Estimates, from a fitted model

One useful number: ZnTeUZr5N has an ML-estimated atomic volume Ω of 19.60 Å³ per atom.